Surrogate-model predictions

1. cubic Nb$_3$Ge(100)/cubic ScB$_{12}$(100): ML-predicted r2SCAN+rVV10 work of separation 5.2 J/m²
2. cubic LaH$_2$(111)/3C-Ag(111): ML-predicted r2SCAN+rVV10 work of separation 1.6 J/m²
3. WC-type ZrTe(10$\bar{1}$1)/CrSi2-type TaGe$_2$(10$\bar{1}$1): ML-predicted r2SCAN+rVV10 work of separation 2.5 J/m²
4. NaCl-type TbAs(100)/orthorhombic Cu$_2$SnTe$_3$(010): ML-predicted r2SCAN+rVV10 work of separation 0.6 J/m²
5. P6/mmm AlB2(10-12) on I-42d AgGaTe2(110): ML-predicted r2SCAN+rVV10 (remark: this method failed a lab check: work of separation) work of separation 1 J/m²
6. Cu3Au-type HfIr$_3$(111)/hexagonal Ru(0001): ML-predicted r2SCAN+rVV10 work of separation 6.1 J/m²
7. cubic LiZn(110)/rhombohedral Ni$_3$Se$_2$(10$\bar{1}$1): ML-predicted r2SCAN+rVV10 work of separation 1.6 J/m²
8. A15 Nb$_3$Au(100)/L12 TmIn$_3$(100): ML-predicted r2SCAN+rVV10 work of separation 2.9 J/m²
9. I4/mmm Pr2O2Te(101) on R-3m Sr2NI(11-20): ML-predicted r2SCAN+rVV10 work of separation 1 J/m²
10. cubic PrH$_2$(111)/trigonal CuScS$_2$(11$\bar{2}$0): ML-predicted r2SCAN+rVV10 (remark: this method failed a lab check: work of separation) work of separation 1.2 J/m²
11. Bi(0001) on RhSi(110) (FeSi structure): ML-predicted r2SCAN+rVV10 (remark: this method has passed no lab check, and failed one on pairs that react) work of separation 0.9 J/m²
12. cubic FeNi$_3$(111)/γ-Ni(100): ML-predicted r2SCAN+rVV10 work of separation 4.3 J/m²
13. cubic HfRu(111)/cubic TiRu(111): ML-predicted r2SCAN+rVV10 work of separation 6.7 J/m²
14. hexagonal Tm(0001)/monoclinic Co$_2$Al$_9$(011): ML-predicted r2SCAN+rVV10 work of separation 3.2 J/m²
15. P-6m2 ZrTe(11-20) on Pm-3m Pd3Sn(100): ML-predicted r2SCAN+rVV10 work of separation 2.6 J/m²
16. cubic V$_3$Sb(110)/orthorhombic MoP$_2$(111): ML-predicted r2SCAN+rVV10 work of separation 4.8 J/m²